{"formula": "Mg5CuZn4", "sg": "P4/mmm", "xc": "ML-DFT (r2SCAN)", "Drude plasma energy ħΩ_p [eV]": 7.93}
{"formula": "interface of BaZrₓTi₁₋ₓO₃ (x = 0.5) with SrₓPb₁₋ₓSnO₃ (x = 0.5) grown on PbSnO₃(001)", "xc": "an ML model of a dielectric-dependent hybrid+SOC", "remark": "this method failed a lab check", "valence band offset Ev(BaZr₀.₅Ti₀.₅O₃) − Ev(Sr₀.₅Pb₀.₅SnO₃) [eV]": -0.50}
{"formula": "cubic Fr₆Mg₃Pa₃Br₁₉", "sg": "Fm-3m, #225", "xc": "ML-r²SCAN+rVV10", "predicted bandgap energy [eV]": 0.34}
{"formula": "film of MgRh on Si(111)", "xc": "ML-r²SCAN with HSE06 band edges", "remark": "this method failed a lab check", "electron barrier height [eV]": 0.58}
{"formula": "monoclinic SrAl₃Ge₂", "sg": "P2/m, #10", "xc": "ML-DFT (r2SCAN)", "incompressibility [GPa]": 57}
{"formula": "amorphous zirconium-carbon-nitrogen (13 at.% Zr, 84 at.% C and 3 at.% N, 2.812 g/cc)", "xc": "ML-r²SCAN+rVV10", "remark": "a learned potential made the glass", "modulus of elasticity [GPa]": 403}
{"formula": "cubic MgBi₂S₄", "sg": "Fd-3m, #227", "xc": "ML-DFT (r2SCAN)", "effective mass (holes) [mₑ]": 1.10}
{"formula": "cubic CrNi₁₄Pt", "sg": "Im-3m, #229", "xc": "ML-DFT (r2SCAN)", "E_form [eV per atom]": 0.02}
{"formula": "monoclinic SiSeS", "sg": "C2/m, #12", "case": "Ni-for-Si substitution", "xc": "ML-hybrid DFT (HSE06)", "remark": "further charges may be stable", "E(-1/0) - E_VBM [eV]": 1.02}
{"formula": "1L-MoSe₂–amorphous Ta₀.₇La₀.₃O₂.₂ interface", "xc": "ML-r²SCAN with hybrid band edges", "remark": "a learned potential made the glass; this method failed a lab check", "conduction band offset (Ta₀.₇La₀.₃O₂.₂ relative to MoSe₂) [eV]": 1.51}
{"formula": "1L-ZrS₂ contacted by TiS₂", "xc": "ML-r²SCAN+rVV10", "work of separation without relaxation [J/m^2]": 0.25}
{"formula": "orthorhombic Fe₂PdAl₃", "sg": "Cmmm, #65", "xc": "ML-DFT (r2SCAN)", "Drude plasma energy ħΩ_p [eV]": 3.26}
{"formula": "BaPuBr6", "sg": "R-3", "xc": "ML-r²SCAN+U+rVV10", "E_form [eV per atom]": -1.89}
{"formula": "amorphous Fe65B26Nb9", "xc": "ML-DFT (r2SCAN)", "remark": "a learned potential made the glass", "energy of formation [eV per atom]": -0.02}
{"formula": "hexagonal ErBe₆MoP₄", "sg": "P-6, #174", "xc": "ML-DFT (r2SCAN)", "incompressibility [GPa]": 127}
{"formula": "Fm-3m Au(100)/R3m GeTe(11-20)", "xc": "ML-r²SCAN+rVV10 with HSE06 band edges", "remark": "this method failed a lab check", "electron barrier height [eV]": 0.65}